Estimates, from a fitted model

# ML-estimated thermal conductivity [W m⁻¹ K⁻¹]; ML-estimated melting temperature [kelvin]; ML-estimated polycrystalline bulk modulus [GPa]
ZnTe2H2 2.65, 610, 17
Ag2IrF6 1.16, 750, 40
YbMg2As2 3.57, 1700, 55
Sr0.97Hg0.03Te 3.29, 2000, 37
RbAg5Te3 0.193, 1000, 35
Pb0.3Sn0.7Se0.41Te0.59 0.84, 1000, 45
Ba0.6972Pb0.2988S0.976Cl0.028 0.74, 1600, 42
Mn3Ge2Te6 1.60, 960, 28
I2O7 5.6, 460, 28
Na9TlSb2Te8 0.465, 860, 18
Ba2Mo2WO11 1.90, 1400, 58
GdInCuSe 16.3, 1400, 70
Ga0.93B0.07Li 13.1, 900, 50
LaSmTe3 0.92, 1700, 52
Gd2Cu2O5 3.01, 1900, 110
SrFPbAsS3 0.70, 980, 34